ML estimates for possibly hypothetical materials:

rhombohedral RbLaO2(10-14) with a tetragonal CdSnP2(110) overlayer
functional: ML-r2SCAN+rVV10 with HSE06 band edges
valence band discontinuity ΔEv (positive if higher in CdSnP2): 1.1 eV

Ruddlesden-Popper Ba2ZrS4(001) with a trigonal Ge2Sb2Te5(0001) overlayer
functional: ML-r2SCAN+rVV10 with HSE06 band edges
valence band discontinuity ΔEv (positive if higher in Ge2Sb2Te5): 0.6 eV

C2/c LaNbO4(010) on P42/mnm SnO2(100)
functional: ML-r2SCAN+rVV10 with HSE06 band edges
valence band discontinuity ΔEv (positive if higher in LaNbO4): 0.4 eV

P-3m1 Hf2N2S(01-11) on Ia-3 Dy2O3(110)
functional: ML-r2SCAN+rVV10 with HSE06 band edges
remark: 4f levels left out
valence band discontinuity ΔEv (positive if higher in Hf2N2S): 2.7 eV

cubic ScNiSb(100) with an orthorhombic BaTiO3(010) overlayer, coincidence cell 3
functional: ML-r2SCAN+rVV10 with HSE06 band edges
valence band discontinuity ΔEv (positive if higher in BaTiO3): -3.5 eV

tetragonal Ba2HfS4(001) with a cubic NaCl(110) overlayer
functional: ML-r2SCAN+rVV10 with HSE06 band edges
valence band discontinuity ΔEv (positive if higher in NaCl): -2.6 eV

cubic GeTe(100) with a hexagonal WS2(0001) overlayer
functional: ML-r2SCAN+rVV10 with HSE06 band edges
valence band discontinuity ΔEv (positive if higher in WS2): -1.0 eV

half-Heusler HoNiSb(110) with a cubic LaN(100) overlayer
functional: ML-r2SCAN+rVV10 with HSE06 band edges
remark: 4f levels left out
valence band discontinuity ΔEv (positive if higher in LaN): -1.0 eV